ML estimates.

We ran ML-HSE06 + SOC on an AlSb/AlGaSb (Al content 56.25%) heterostructure, (001) orientation, at the in-plane lattice constant of ZnTe (remark: this method failed a lab check) and found that its hole barrier from the first layer into the second is -0.20 eV.
We ran ML-DFT (r2SCAN) on Ir2(SO4)3 (space group R-3) and found that its formation energy is -1.11 eV/atom.
When La$_4$As$_3$Te (space group I4/mmm) is calculated with ML-DFT (r2SCAN), the plasma energy in r2SCAN is 3.13 eV.
When Hf$_3$Cd$_4$Ga$_6$Ni$_3$O$_{25}$ (space group P2$_1$/c) is calculated with ML-DFT (r2SCAN), the hole mass is 5.0 m_e.